Learned estimates of DFT results for possibly hypothetical materials:

ML-r2SCAN+rVV10 gives the interface between Ag(001) and Mo-terminated MoC(0001) (remark: this method failed a lab check) a W_sep of 2.9 J/m².